Crystal, Space group, Case, Theory, Remark, Result
HgZn3Te4(110), "Pmn2_1, orthorhombic", -, ML-r²SCAN, -, surface energy σ 0.21 J/m²
Lu15InZr16O56, "C2, monoclinic", -, ML-r²SCAN, -, formation energy -3.73 eV per atom
Sn(100) deposited on scheelite-type CaMoO4(001), -, -, ML-r²SCAN+rVV10, this method failed a lab check, interface separation energy 0.33 J/m²
PdSi on a BP(110) substrate, -, -, ML-r²SCAN, -, interface energy 1.56 J/m²
PbTiO3(100) (P4mm)/ZrO2(101) (P4_2/nmc), -, -, ML-r²SCAN+rVV10 with HSE06 band edges, -, VBO (PbTiO3 − ZrO2) 1.51 eV
In0.4375Ga0.5625As0.4375Sb0.5625/AlGaSb (Al fraction 0.375) heterostructure on a (001) Al0.4375Ga0.5625Sb substrate, -, -, ML-HSE06 + spin-orbit coupling, this method failed a lab check, CBO (Al0.375Ga0.625Sb − In0.4375Ga0.5625As0.4375Sb0.5625) 0.80 eV
Ba2UO3N, "Immm, orthorhombic", -, ML-r²SCAN, -, clamped-ion dielectric permittivity ε(∞) 4.97
Pb in Ti at 500 K, -, -, ML-r²SCAN, -, grain boundary segregation free energy -0.35 eV
Be5Te3Se2, "C2, monoclinic", -, ML-HSE, -, estimated band gap 2.90 eV
SnTeO4, "Pbcn, orthorhombic", -, ML-r²SCAN, -, G 59 GPa
a-B7Pb19S26Te48, -, -, ML-r²SCAN+rVV10, a learned potential made the glass, ρ 5.47 g/cm^3
Ga8SbAs7, "C2, monoclinic", germanium on the arsenic site, ML-r²SCAN with HSE06 band edges, further charges may be stable, acceptor level (-/0) above E_v 0.00 eV
Sn2Ta3HS6, "P6_3/mcm, hexagonal", -, ML-HSE, -, estimated band gap 0.00 eV
Nd3RuO7(011), "C222_1, orthorhombic", -, ML-r²SCAN, 4f levels left out, VBM depth below vacuum 5.26 eV
Tl2LaScS4, P2/m, -, ML-r²SCAN+rVV10, -, m_e* 1.12 m₀
HfAu6Al(010), "C2/m, monoclinic", -, ML-r²SCAN, -, surface energy σ 1.06 J/m²